Estimated by a model fitted to DFT

Crystal; Method; Remark; Result
Li₂Te(111) [Fm3̄m] covered by SrSi₆N₈(010) [Imm2]; surrogate r2SCAN+rVV10; -; work of interfacial separation 0.72 J/m2
LaCrO₃(001) [Pnma] covered by YF₃(010) [Pnma]; surrogate r2SCAN+rVV10; -; work of interfacial separation 1.25 J/m2
CrO₂(100) [P4₂/mnm] covered by NiSi₂(111) [Fm3̄m]; surrogate r2SCAN+rVV10; -; work of interfacial separation 1.94 J/m2
Pbcn V2C(110) on Fm-3m Ag(111); surrogate r2SCAN+rVV10; -; work of interfacial separation 2.9 J/m2
P63/mmc MnSb(10-10) on I4/mmm In(101); surrogate r2SCAN+rVV10; -; work of interfacial separation 1.09 J/m2
SnSe₂(0001) [P3̄m1] covered by Mo₃Ge(111) [Pm3̄n]; surrogate r2SCAN+rVV10; this method failed a lab check: work of separation; work of interfacial separation 3.31 J/m2
P212121 Ag2GeO3(010) on P3221 SiO2(10-10); surrogate r2SCAN+rVV10; -; work of interfacial separation 2.3 J/m2
K₂S₃(110) [Cmc2₁] covered by Cu₂GeTe₃(101) [Imm2]; surrogate r2SCAN+rVV10; this method failed a lab check: work of separation; work of interfacial separation 0.44 J/m2
Nb₃Si₂(110) [P4/mbm] covered by Mo₃Al₂C(110) [P4₁32]; surrogate r2SCAN+rVV10; -; work of interfacial separation 5.09 J/m2
Si-terminated La₂SiO₅(010) (X1 oxyorthosilicate structure) covered by Ga(010); surrogate r2SCAN+rVV10; this method failed a lab check: a work of adhesion's change between two substrates; work of separation (WoS) 0.79 J/m2
AlP(111)A [F4̄3m] covered by SiO₂(011̄1) [P3₂21]; surrogate r2SCAN+rVV10; -; work of interfacial separation 1.79 J/m2
Cr₃Si(100) [Pm3̄n] covered by TiB(001) [Pnma]; surrogate r2SCAN+rVV10; -; work of interfacial separation 4.85 J/m2
Ta₂B(211) [I4/mcm] covered by Pt₂Ge(101̄0) [P6̄2m]; surrogate r2SCAN+rVV10; -; work of interfacial separation 4.45 J/m2
KZnF₃(110) [Pm3̄m] covered by AlB₂(101̄1) [P6/mmm]; surrogate r2SCAN+rVV10; this method failed a lab check: work of separation; work of interfacial separation 1.18 J/m2
CuAl(001) [C2/m] covered by Ta₂Si(101) [I4/mcm]; surrogate r2SCAN+rVV10; -; work of interfacial separation 3.54 J/m2
Ta₂Si(112) (CuAl2 structure) covered by TiAl(101); surrogate r2SCAN+rVV10; this method has passed no lab check, and failed one on pairs that react; work of separation (WoS) 3.69 J/m2
C2/c GdNbO4(010) on P42/nmc HfO2(100); surrogate r2SCAN+rVV10; -; work of interfacial separation 1.61 J/m2
AgGaS₂(101) [I4̄2d] covered by CoB(110) [Pnma]; surrogate r2SCAN+rVV10; this method failed a lab check: work of separation; work of interfacial separation 2.13 J/m2
Ru₂Si(001) [Pnma] covered by YPt₂(110) [Fd3̄m]; surrogate r2SCAN+rVV10; -; work of interfacial separation 3.85 J/m2
Cr₂AlC(0001) [P6₃/mmc] covered by Ta₂Ni(110) [I4/mcm]; surrogate r2SCAN+rVV10; -; work of interfacial separation 5.7 J/m2
P-3m1 Co2AlSi2(01-11) on Fd-3m Si(100); surrogate r2SCAN+rVV10; this method failed a lab check: work of separation; work of interfacial separation 2.52 J/m2
Ga₂O₃(112̄0) (corundum structure) covered by Ni(111); surrogate r2SCAN+rVV10; this method failed a lab check: a work of adhesion's change between two substrates; work of separation (WoS) 1.59 J/m2
B-terminated Ta₂B(001) (CuAl2 structure) covered by Rh(111); surrogate r2SCAN+rVV10; this method has passed no lab check, and failed one on pairs that react; work of separation (WoS) 5.31 J/m2
Tc(0001) [P6₃/mmc] covered by CuAu₃(100) [Pm3̄m]; surrogate r2SCAN+rVV10; -; work of interfacial separation 3.82 J/m2
ZnGa₂Te₄(100) [I4̄] covered by MoN(101̄0) [P6₃mc]; surrogate r2SCAN+rVV10; this method failed a lab check: work of separation; work of interfacial separation 0.97 J/m2
TaNi₂(112) [I4/mmm] covered by Mo₂N(101) [I4₁/amd]; surrogate r2SCAN+rVV10; -; work of interfacial separation 5.71 J/m2
Ta₂N(101̄0) [P3̄1m] covered by Pd₅B₂(100) [C2/c]; surrogate r2SCAN+rVV10; -; work of interfacial separation 4.15 J/m2
Li(110) [Im3̄m] covered by NbRu(101) [P4/mmm]; surrogate r2SCAN+rVV10; -; work of interfacial separation 2.15 J/m2
Fd-3m LuIr2(110) on Cmcm TlI(001); surrogate r2SCAN+rVV10; this method failed a lab check: work of separation; work of interfacial separation 1.41 J/m2
ThSe(100) [Fm3̄m] covered by Ta₂C(101̄0) [P3̄m1]; surrogate r2SCAN+rVV10; -; work of interfacial separation 3.42 J/m2
AlSb(110) [F4̄3m] covered by La₂Zr₂O₇(110) [Fd3̄m]; surrogate r2SCAN+rVV10; -; work of interfacial separation 0.71 J/m2
CdSnP₂(100) [I4̄2d] covered by Ta₂B(001) [I4/mcm]; surrogate r2SCAN+rVV10; this method failed a lab check: work of separation; work of interfacial separation 3.14 J/m2